Estimates for ideal, clean interfaces

D022 NbGa3(101)/hexagonal Ru7B3(10-10) stack / ML-r²SCAN+rVV10 / work of separation (WoS) 4.06 J m⁻²
Fm-3m YSb(100) on I41/amd Zr9S2(001) / ML-r²SCAN+rVV10 / work of separation (WoS) 1.88 J m⁻²